formula  theory  remark  effective work function [eV]
a-SiO₂ with an AuAg overlayer  ML-r2SCAN meta-GGA  a learned potential made the glass; this method failed a lab check  4.18
Ag3Rh on amorphous ZrO2  ML-r2SCAN meta-GGA  a learned potential made the glass; this method failed a lab check  4.22
a-Al₂O₃ with a Ru₃Ca overlayer  ML-r2SCAN meta-GGA  a learned potential made the glass; this method failed a lab check  3.36
a-SiO₂ with a largely disordered La₃Hf overlayer  ML-r2SCAN meta-GGA  a learned potential made the glass; this method failed a lab check  3.06
Hf3Re on amorphous HfO2  ML-r2SCAN meta-GGA  a learned potential made the glass; this method failed a lab check  3.47
crystalline WTaC2 on amorphous HfO2 with 4.5 O/nm² between them  ML-r2SCAN meta-GGA  a learned potential made the glass; this method failed a lab check  4.14
a-ZrO₂ with a HfSc overlayer  ML-r2SCAN meta-GGA  a learned potential made the glass; this method failed a lab check  3.63
largely disordered Tl3Hf on amorphous HfO2 with 7 O/nm² between them  ML-r2SCAN meta-GGA  a learned potential made the glass; this method failed a lab check  4.32
a-Al₂O₃ with a SbY overlayer, with 7 interfacial O atoms per nm²  ML-r2SCAN meta-GGA  a learned potential made the glass; this method failed a lab check  4.12
a-HfO₂ with a Ta₃Zr overlayer, with 4.5 interfacial O atoms per nm²  ML-r2SCAN meta-GGA  a learned potential made the glass; this method failed a lab check  3.73
a-HfO₂ with a crystalline Ru₃Al overlayer  ML-r2SCAN meta-GGA  a learned potential made the glass; this method failed a lab check  4.39
a-HfO₂ with a crystalline Re overlayer, with 7 interfacial O atoms per nm²  ML-r2SCAN meta-GGA  a learned potential made the glass; this method failed a lab check  4.95
Sr3Cr on amorphous HfO2  ML-r2SCAN meta-GGA  a learned potential made the glass; this method failed a lab check  3.26
Ga on amorphous HfSiO4  ML-r2SCAN meta-GGA  a learned potential made the glass; this method failed a lab check  4.26
a-HfO₂ with a crystalline Al₃Ta overlayer  ML-r2SCAN meta-GGA  a learned potential made the glass; this method failed a lab check  3.63
a-SiO₂ with a MnRu overlayer  ML-r2SCAN meta-GGA  a learned potential made the glass; this method failed a lab check  4.34
crystalline Sn3Ti on amorphous SiO2  ML-r2SCAN meta-GGA  a learned potential made the glass; this method failed a lab check  4.14
a-Al₂O₃ with a Pt₃V overlayer, with 2 interfacial O atoms per nm²  ML-r2SCAN meta-GGA  a learned potential made the glass; this method failed a lab check  5.24
a-HfO₂ with a largely disordered AlW overlayer, with 2 interfacial O atoms per nm²  ML-r2SCAN meta-GGA  a learned potential made the glass; this method failed a lab check  3.81
a-ZrO₂ with a crystalline Ru₃Ta overlayer  ML-r2SCAN meta-GGA  a learned potential made the glass; this method failed a lab check  4.16
a-HfO₂ with a Pd₃Ta overlayer  ML-r2SCAN meta-GGA  a learned potential made the glass; this method failed a lab check  4.31
Bi3Nb on amorphous ZrO2  ML-r2SCAN meta-GGA  a learned potential made the glass; this method failed a lab check  4.36
a-ZrO₂ with a crystalline NbGa overlayer  ML-r2SCAN meta-GGA  a learned potential made the glass; this method failed a lab check  3.89
a-ZrO₂ with a crystalline Ti₃AlN₄ overlayer, with 2 interfacial O atoms per nm²  ML-r2SCAN meta-GGA  a learned potential made the glass; this method failed a lab check  3.93